Estimates from a network trained on simulations for real and hypothetical materials (not simulated directly):

ML-r²SCAN, quasi-harmonic to first order predicts that Sn2SbPd8Ru3Pt in Pnma, #62 has a mean linear thermal expansion at 300 K by r2SCAN of 12 10⁻⁶/K.
ML-r²SCAN predicts that CaPt7 (0 0 1) in Pmma, #51 has an adsorption energy of H2O by r2SCAN of -1.0 eV.
ML-r²SCAN+rVV10 on a learned potential's paths predicts that migration of the Mg vacancy in magnesium oxide in P4/nmm, #129 (ion charge: 2, path: the easiest) has a migration barrier of 1.1 eV.
ML-HSE06 gives Ba2Li3EuTa4O15 in R-3, #148 a predicted band gap of 3.6 eV.
ML-HSE06 with spin–orbit coupling predicts that MgSe0.0625Te0.9375/Cd0.5625Mg0.4375Te on CdTe(110) (remark: this method failed a lab check) has a hole barrier from the first layer into the second of -0.4 eV.
ML-r²SCAN+rVV10 with HSE06 band edges gives NaTaO3(120) (orthorhombic perovskite structure) with a Pt(111) overlayer an electron barrier of 1.1 eV.
ML-HSE06 predicts that C6H15ClN2O (1 0 2) in P21, #4 (from the bulk band edges) has an ionization potential of 7.0 eV.
ML-r²SCAN predicts that amorphous Ti86Co14 oxide (remark: a learned potential made the glass) has a static dielectric constant of 30.